Rough figures, taken from calculations and perturbed at random.

What does approximate hybrid DFT (HSE06) give for the pairing energy (energy released on pairing) for neutral defects of lithium replacing zinc complexed with sulfur replacing oxygen in wurtzite ZnO (remark: a level of Li_Zn(0) may be missing; Li_Zn probably holds its hole too weakly here)? 0.81 eV.
Based on approximate hybrid DFT (HSE06), the pairing energy (energy released on pairing) for neutral defects for N on S's site next to interstitial H in 2H-WS2 (P63/mmc) is estimated at about 3.9 eV.
Density functional theory with approximate DFT (r2SCAN) puts the pairing energy (energy released on pairing) for B_{Ga}⁰ + In_{Ga}⁰ → (B_{Ga}–In_{Ga})⁰ for boron replacing gallium complexed with indium replacing gallium in ZB GaAs at 0.20 eV.
For tetragonal zinc tin arsenide (110)/cubic potassium iodide (110), approximate r2SCAN+rVV10 with HSE06 band edges gives the conduction band offset Ec(ZnSnAs₂) − Ec(KI) as about -1.7 eV.
We consider the In₀.₅Ga₀.₅As/InP(001) heterojunction with an interfacial H interstitial (1.43×10¹⁴ atoms/cm²), for which the approximate hybrid DFT (HSE06) segregation energy E_seg from the InP interior is -0.03 eV.
The value we adopt for the approximate hybrid DFT (HSE06) energy barrier for migration along [0 0 1] of diffusion of oxygen-site nitrogen via oxygen vacancies in rutile SnO₂ (P4₂/mnm, q=+1) is about 3.10 eV.
Approximate DFT (r2SCAN) ΔE_seg (bulk Si → interface) for indium occupying Ge or Si lattice sites at the interface of Si₀.₅Ge₀.₅ on (001)-oriented silicon (1.69×10¹⁴ atoms/cm²) (remark: the alloy is an ordered stand-in): about -0.28 eV.
Applied to selenium occupying Ge or Si lattice sites at the interface of Si₀.₅Ge₀.₅ on (110)-oriented silicon (1.19×10¹⁴ atoms/cm²) (remark: the alloy is an ordered stand-in), approximate hybrid DFT (HSE06) gives the segregation energy E_seg from the Si₀.₅Ge₀.₅ interior as about 0.0 eV.
The approximate HSE06+SOC number for the valence band offset Ev(Cd₀.₅Mg₀.₅S₀.₄₃₇₅Se₀.₅₆₂₅) − Ev(Hg₀.₆₂₅Cd₀.₃₇₅S) of Cd0.5Mg0.5S0.4375Se0.5625/Hg0.625Cd0.375S on Zn0.0625Mg0.9375Se(001) is about -0.51 eV.
The table lists the approximate hybrid DFT (HSE06) (+1/0) defect level below the bottom of the conduction band for arsenic replacing nitrogen complexed with iron replacing gallium in wurtzite GaN as 2.1 eV.
The predicted segregation energy ΔE_seg vs. bulk for interstitial In in the amorphous film of an a-Ti₀.₅₀(Si,Ge)0.50/Si₀.₅Ge₀.₅ contact (site 3, 4 Ti, 3 Ge and 3 Si neighbors, sample 17), using approximate HSE06+SOC, is about -2.22 eV.
Estimated ΔE_seg (bulk Si → interface) for Sn in place of Ge or Si at the interface of Si0.75Ge0.25 on Si(110) (1.19×10¹⁴ per cm²) (remark: the alloy is an ordered stand-in) (approximate DFT (r2SCAN)): about -0.02 eV.
The approximate r2SCAN (Ansatz, on VASP's structure) number for the electron SBH shift of the As_Si defect coordinated to 2 Ge and 2 Si at site 2 in plane 3 of Si₀.₅Ge₀.₅/a-Ti₀.₅₀(Si,Ge)0.50 junction sample 12 is about -0.7 eV.
Evaluating the metastable (0/-1) defect level below the bottom of the conduction band for aluminum replacing silicon complexed with the oxygen vacancy in low quartz (SiO₂) with approximate hybrid DFT (HSE06) gives about 4.8 eV.
For the valence band offset Ev(CdSe) − Ev(In₀.₈₇₅Ga₀.₁₂₅As) of the junction between cadmium selenide and InGaAs (In content 87.5%), strained to In₀.₈₇₅Ga₀.₁₂₅As (110), approximate HSE06+SOC yields -0.77 eV.
The approximate hybrid DFT (HSE06) functional places the pairing energy (energy released on pairing) for neutral defects for Li on Al's site next to interstitial H in wurtzite AlN (P63mc) at about 5.0 eV.
Entry for sodium replacing tin complexed with the oxygen vacancy in α-SnO (P4/nmm): approximate hybrid DFT (HSE06) pairing energy (energy released on pairing) for Na_{Sn}⁻¹ + V_{O}⁺² → (Na_{Sn}–V_{O})⁺¹ = about 0.69 eV.
For reference, the approximate r2SCAN+rVV10 with HSE06 band edges conduction band offset Ec(PbO) − Ec(LaOBr) for a vertical lead(II) oxide/lanthanum oxybromide heterostructure of monolayers is about 0.4 eV.
